Approximate values from a learned model for possibly hypothetical materials

Crystal & Space group & Case & Method & Remark & Result \\
\hline
IrSr on an amorphous ZrO2 substrate & - & - & ML-DFT-r2SCAN & a learned potential made the glass & unrelaxed work of separation 2.61 J m-2 \\
K2ScF5 & #15 & - & ML-DFT-r2SCAN & - & effective mass of electrons 9.5 m₀ \\
SnSe2 (tin(IV) selenide) & #164 & aluminum-on-tin substitution, growth conditions giving the lowest defect formation energy & ML-r²SCAN+rVV10 with HSE06 band edges & further charges may be stable & formation energy ΔEf with the Fermi level at the center of the bandgap 0.63 eV \\
Ni6OF11 & #8 & (010) face, from the bulk band edges & ML-r²SCAN+U & - & ionization potential (IP) 6.73 eV \\
single-layer α-In2Se3 (tetrahedral In down) on a Ru(11-20) electrode & - & - & ML-r²SCAN+rVV10 & - & unrelaxed work of separation W_sep 4.91 J m-2 \\
Sr3Mg5 & Cmcm & - & ML-DFT-r2SCAN & - & bulk resistivity at room temperature 29.7 uOhm cm \\
Cs2Se2 & #189 & - & ML-r²SCAN+rVV10 & - & ΔEf -1.15 eV/atom \\
Rb2U3Bi2Se6 & #174 & - & ML-r²SCAN+rVV10 & - & shear modulus μ 17.8 GPa \\
Nb3Co5 & Cmmm & (221) surface & ML-DFT-r2SCAN & - & workfunction 4.50 eV \\
single-layer PtTe2 on a Pd(111) electrode & - & - & ML-r²SCAN+rVV10 & - & unrelaxed work of separation W_sep 1.93 J m-2 \\
Dy2Zr2O7 pyrochlore & - & (111) face & ML-RPBE & - & DFT (RPBE) adsorption energy for H* -0.27 eV \\
LaMoN3 & #11 & - & ML-DFT-HSE06 & - & predicted energy gap 2.06 eV \\
Co3Mn3Nb2O16 & #1 & - & ML-r²SCAN+U and HSE06 & - & high-frequency dielectric constant 6.34 \\
amorphous Si46Zr21Ti19Al14 oxide & - & - & ML-DFT-r2SCAN & a learned potential made the glass & low-frequency dielectric constant 9.1 \\
a-Te59In22Ge19 & - & - & ML-r²SCAN+rVV10 & a learned potential made the glass & volumetric mass density 5.63 g/cm^3 \\
Mg3ZnCd4Se4S4 & #4 & - & ML-DFT-r2SCAN & without LO-TO splitting & ω_max(Γ) 339 1/cm \\
PdMo2S4 & #1 & - & ML-DFT-r2SCAN & - & effective mass of electrons 1.66 m₀ \\
Sr3PdPt4 & I4/mmm & - & ML-DFT-r2SCAN & - & predicted energy gap 0.00 eV \\
ZrS3 (zirconium trisulfide) & #11 & bromine-on-sulfur substitution & ML-DFT-HSE06 & further charges may be stable & ε(0/+) − Ev 1.92 eV \\
a-Al2O3-MgO (molar ratio 39.9:60.1) & - & - & ML-DFT-r2SCAN & a learned potential made the glass & low-frequency dielectric constant 8.9 \\
Ti2Pd5Nb & Pbam & - & ML-DFT-r2SCAN & - & predicted energy gap 0.00 eV \\
amorphous SiO2/HfO2 interface with 3.6×10¹⁴ aluminum atoms per cm² added as an oxide layer & - & - & ML-DFT-r2SCAN & a learned potential made the glass; this method failed a lab check; the HfO2 is largely crystalline & change in threshold voltage 0.200 V \\
YScO3 (yttrium scandate) & #148 & (10-11) face, from the bulk band edges & ML-DFT-HSE06 & - & ionization potential (IP) 6.80 eV \\
MnAsSe & #198 & - & ML-r²SCAN+rVV10 & - & B0 65 GPa \\